# Output of a DFT surrogate for possibly hypothetical materials (not simulated directly)

- amorphous Hf0.8Si0.2O1.22N0.52/4H-SiC: ML-r2SCAN with hybrid band edges (remark: a learned potential made the glass; this method failed a lab check) electron barrier 0.58 eV
- amorphous Si0.6Ca0.4O1.6/Si3Ge: ML-r2SCAN with hybrid band edges (remark: a learned potential made the glass; this method failed a lab check) electron barrier 2.62 eV